Estimated by a model fitted to DFT

diamond cubic Si in Fd-3m, extra, interstitial copper atom paired with an extra, interstitial sodium atom
functional: estimated HSE06
remark: shallow levels aren't counted
transition level for +2/+1 relative to the VBM: 0.63 eV

bixbyite In2O3, La on In's site next to Sc on In's site
functional: estimated HSE06
remark: shallow levels aren't counted
thermodynamic +1/0 level above the valence band: 0.51 eV

InGaZnO4 in P2/m, extra Ga atom between lattice sites adjacent to Al on the In sublattice, an ordered alloy
functional: estimated HSE06
equilibrium binding energy at the valence band's top: 1.09 eV

rutile GeO2 in P42/mnm, nearest-neighbor pair of substitutional Si on the Ge sublattice and a Li atom occupying a Ge site
functional: surrogate HSE06
remark: shallow levels aren't counted
thermodynamic charge transition level (+1/0) from the valence band: 0.54 eV